Rough figures, taken from calculations and perturbed at random.

Going by approximate r2SCAN with HSE06 band edges, the n-type Schottky barrier for ZrSi2 on top of CdSe (000-1) (remark: this method failed a lab check: a barrier's change between two contacts on one III–V crystal; this method failed a lab check: a barrier's change between two nitrides or other such compounds on Si or Ge) should be 0.2 eV.
Approximate r2SCAN with HSE06 band edges n-type Schottky barrier for V3Sn on top of CdZnTe2 (110) (remark: this method failed its lab check): about 0.75 eV.
Approximate r2SCAN+rVV10 with HSE06 band edges | hexagonal WN (0001) on a hexagonal MgTe (11-20) substrate (remark: this method failed a lab check: a barrier's change between two metals on one substrate) | n-type Schottky barrier | 1.2 eV
Question: For hexagonal Tb (10-10) on a cubic TiNiSn (100) substrate (remark: this method failed a lab check: a barrier's change between two metals on one substrate; 4f levels left out), what is the n-type Schottky barrier in approximate r2SCAN+rVV10 with HSE06 band edges? Answer: -0.22 eV.
The approximate r2SCAN with HSE06 band edges result for the n-type Schottky barrier of ScAl3 on top of AlGaN2 (0001) (remark: this method failed its lab check) is about 1.48 eV.
In this work, the n-type Schottky barrier for NbGe2 on top of 6H-SiC (0001) (remark: this method failed its lab check) at the approximate r2SCAN with HSE06 band edges level is about 0.9 eV.
Method: approximate r2SCAN+rVV10 with HSE06 band edges; property: n-type Schottky barrier; structure: hexagonal YGa2 (0001) on a rhombohedral BaTiF6 (11-20) substrate (remark: this method failed a lab check: a barrier's change between two metals on one substrate); value: 0.5 eV.
The approximate r2SCAN+rVV10 with HSE06 band edges result for the n-type Schottky barrier of tetragonal Ni2B (101) on a cubic ScN (100) substrate (remark: this method failed a lab check: a barrier's change between two metals on one substrate) is about 0.1 eV.
Within the approximate r2SCAN with HSE06 band edges approximation, the n-type Schottky barrier for LaPt5 on top of Ge (111) (remark: this method failed its lab check) takes the value about 1.07 eV.
For body-centered cubic K (100) on an anosovite-type Ta3N5 (110) substrate (remark: this method failed a lab check: a barrier's change between two metals on one substrate), approximate r2SCAN+rVV10 with HSE06 band edges gives the n-type Schottky barrier as about -0.18 eV.
[approximate r2SCAN with HSE06 band edges] The n-type Schottky barrier for Nb3In on top of Ge (100) (remark: this method failed its lab check) is about 0.6 eV.
For I41/amd Mo2N(101) on P63/mmc CuAlO2(11-20) (remark: this method failed a lab check: a barrier's change between two metals on one substrate), we find the approximate r2SCAN+rVV10 with HSE06 band edges n-type Schottky barrier to be about 1.33 eV.
This section concerns monoclinic Ni5Ge3 (001) on a monoclinic ScAl3N4 (010) [wurtzite (11-20)] substrate (remark: this method failed a lab check: a barrier's change between two metals on one substrate), whose n-type Schottky barrier in approximate r2SCAN+rVV10 with HSE06 band edges is about 2.67 eV.
Method: approximate r2SCAN+rVV10 with HSE06 band edges; property: n-type Schottky barrier; structure: cubic TmAu (111) on a trigonal BaMg2As2 (0001) substrate (remark: this method failed a lab check: a barrier's change between two metals on one substrate; 4f levels left out); value: about 0.7 eV.
The approximate r2SCAN with HSE06 band edges n-type Schottky barrier for ScAl3 on N-terminated diamond(110) (remark: this method failed its lab check) is about 2.1 eV.
The value we adopt for the approximate r2SCAN with HSE06 band edges n-type Schottky barrier of Zr2Rh on top of CdS (0001) (remark: this method failed its lab check) is -0.64 eV.
